These notes report only estimates from a machine-learned model of what the named methods would give, not calculations or measurements. Some random noise has been added.

Density functional theory with surrogate r2SCAN+rVV10 puts the relaxed adhesion energy (work per area to split the interface, minimized over which surface keeps the impurity) for RuAl(110) bonded to rhombohedral oxyfluoride-type YOF(0001) with 6.0e14 N atoms per square centimetre in between (remark: this method failed a lab check: a work of adhesion's change between two substrates) at 0.4 J/m2.
The surrogate HSE06 data give the pairing energy (isolated neutral defects minus neutral pair, positive if bound) for the centre in zinc-blende BAs resulting from the capture of an extra Ag atom between lattice sites by a vacant B site as about 4.6 eV.
Surrogate HSE06 puts the association energy (energy released on pairing, with all species neutral) for the Au interstitial immediately neighbouring F on the S sublattice in zinc-blende ZnS at 3.2 eV.
In the case of bulk 2H-WSe2 containing the Ga-on-W substitution and one Zr atom in an interstitial position as nearest neighbours, the pairing energy (isolated neutral defects minus neutral pair, positive if bound) from surrogate HSE06 is 1.91 eV.
